ML estimates for materials that may not exist (not first-principles results).

| crystal | space group | case | method | remark | result |
|---|---|---|---|---|---|
| CuPd(110) on ReB2(11−20) (rhenium diboride structure) | - | - | ML-r2SCAN+rVV10 | this method failed a lab check | work of separation 4.37 J/m² |
| amorphous Ge60Te29Se11 | - | - | ML-r2SCAN+rVV10 | a learned potential made the glass | Young's modulus 38.9 GPa |
| monoclinic UMn2IO8 | Cm | - | ML-r2SCAN meta-GGA | - | bulk modulus 85 GPa |
| tetragonal Rh2Ga9(110) slab | I4/m | - | ML-r2SCAN meta-GGA | - | surface energy 0.75 J/m2 |
| P4Co6 | I-43m | - | ML-r2SCAN+rVV10 | - | shear modulus 93 GPa |
| Cu3Os/ZrO2 interface | - | - | ML-r2SCAN meta-GGA | a learned potential made the glass; this method failed a lab check | effective work function 4.09 eV |
| Hf | P63/mmc | dilute Mn solute | ML-r2SCAN meta-GGA | - | heat of solution from its element 0.42 eV |
| monoclinic HfO2(10-1) deposited on AlWO4(20-1) | - | - | ML-r2SCAN+rVV10 with HSE06 band edges | - | valence offset (film less substrate) -0.62 eV |